Surrogate-model predictions

Crystal	Space group	Case	Functional	Result
β-Ga2O3	-	Mo substituting for Ga beside a Be atom occupying a Ga site	ML-HSE06	association energy for Be_Ga(-1) + Mo_Ga(+2) → Be_Ga–Mo_Ga(+1) 0.97 eV
bulk 2H-WSe2	-	Sb on the W sublattice paired with a single F interstitial at nearest-neighbour distance	ML-predicted HSE06	binding energy for Sb_W(-1) + F_i(-1) + h⁺ → Sb_W–F_i(-1) -0.13 eV
monoclinic HfO2	P21/c	Al_Hf-N_i complex	surrogate HSE06	charge-conserving binding energy for Al_Hf(-1) + N_i(-1) → Al_Hf–N_i(-2) 0.33 eV
rutile SnO2	-	complex of Zn on the Sn site and a Na atom at an interstitial site	ML-estimated HSE06	pair binding energy at total charge +1 0.54 eV
monoclinic ZrO2	P21/c	Cu on Zr's site next to Nb on Zr's site	estimated HSE06	binding energy (positive if they attract) (Cu_Zr(-2) + Nb_Zr(+1) → Cu_Zr–Nb_Zr(-1)) 0.66 eV